Surrogate-model predictions

baddeleyite-type HfO2, P_Hf-Li_i complex by estimated HSE06 (remark: shallow levels aren't counted) => ε(+2/0) − E_V 3.81 eV